This document contains no calculations or measurements, only machine-learned estimates of what each named method would give. Some random noise has been added.

For reference, the estimated r2SCAN relaxed film-substrate work of separation for Rh(001) on Sc2O3(110) (bixbyite structure) with 0.56 ML of S trapped beneath the film (remark: not checked against measurements) is 0.3 J/m².
With the estimated r2SCAN functional, the bulk-to-interface transfer energy (dopant energy at the best interface site minus that in the semiconductor) for one Mg atom in place of a host Ge atom sitting between the Al (fcc) film and the Ge(001) surface (remark: an idealized interface) works out to -1.6 eV.
For the Pt(001)/Sr-ended SrHfO3(101) (orthorhombic perovskite structure) boundary decorated with an amount of H equivalent to 1/3 ML (remark: this method failed a lab check: a work of adhesion's change between two substrates), we find the estimated r2SCAN+rVV10 relaxed work of separation (impurity left on the energetically preferred surface) to be 1.2 J/m².
Note that the estimated HSE06 trapping energy (energy released when the neutral cluster binds one more neutral interstitial) for Li at an interstitial site trapped by the Se2V complex in silicon is about 1.8 eV.
Estimated r2SCAN | an extra Zn atom between lattice sites at the buried interface of CuAl-covered Si(110) (remark: an idealized interface) | segregation energy (energy change on moving the dopant from inside the semiconductor to its most stable interface site) | -2.49 eV
If estimated r2SCAN is used for an extra Ni atom between lattice sites at the plane of contact between Ti2Pd3 and Si(001) (remark: an idealized interface), the resulting interfacial dopant segregation energy is -1.6 eV.
If you need the total cluster binding energy for a vacancy decorated with two As and one Si on adjacent substitutional sites in Ge (Fd-3m) (remark: all defects neutral), estimated HSE06 gives 2.9 eV.
The estimated HSE06 prediction for the defect-pair binding energy (all species neutral, positive for attraction) of the Ti_i defect adjacent to the Cu interstitial in silicon is about 0.8 eV.
According to estimated HSE06, the neutral-pair binding energy for a defect pair in GeO2 (P42/mnm) with substitutional Pd on the Ge site next to one Ag atom in an interstitial position equals 2.96 eV.
In the case of the Ag interstitial immediately neighbouring Zn occupying one Si site in SiGe, ordered as zinc blende (the real alloy is random), the neutral-pair binding energy from estimated HSE06 is 1.8 eV.
The neutral complex binding energy obtained with estimated HSE06 for the nearest-neighbour pair of a single vanadium atom replacing Mo and an added Fe atom on top of the layer in monolayer MoSe2 is 2.2 eV.
